Calculated results with some random noise added

| compound | symmetry | case | method | remark | result |
|---|---|---|---|---|---|
| monoclinic HfO2 | P21/c | S_O-S_O associate | approximate HSE06 | the host may rearrange around S_O–S_O(+8); S_O–S_O(+8) may not be converged; a level of S_O–S_O may be missing | E_bind (positive if bound) for (S_O–S_O)^{8+} formed from S_O^{4+} + S_O^{4+} -1.64 eV |
| InP | - | C_P-Be_In associate | approximate HSE06 | - | E_bind (positive if bound) for Fermi energy at the conduction band edge -1.05 eV |
| Ge | - | F_i-Sn_Ge associate | approximate HSE06 | - | E_bind (positive if bound) for (Sn_Ge–F_i)^{+} formed from Sn_Ge^{0} + F_i^{+} -0.08 eV |
| wurtzite GaN | P63mc | Li on Ga's site next to a vacancy of N | approximate HSE06 | - | E_bind (positive if bound) for neutral defects 4.15 eV |
| β-Ga2O3 | C2/m | F on O's site next to Li on Ga's site | approximate HSE06 | - | E_bind (positive if bound) for (F_O–Li_Ga)^{2+} formed from F_O^{+} + Li_Ga^{+} 0.4 eV |
| 2H-MoS2 | - | H_i-Nb_Mo associate | approximate HSE06 | - | E_bind (positive if bound) for (Nb_Mo–H_i)^{0} formed from Nb_Mo^{-} + H_i^{+} 0.85 eV |
| baddeleyite (ZrO2) | - | La_Zr-C_O associate | approximate HSE06 | the host may rearrange around C_O(+4) | E_bind (positive if bound) for (C_O–La_Zr)^{3+} formed from C_O^{4+} + La_Zr^{-} 1.45 eV |
| HfSiO4 | I41/amd | F_O-B_Si associate | approximate HSE06 | - | E_bind (positive if bound) for Fermi energy at mid-gap 1.29 eV |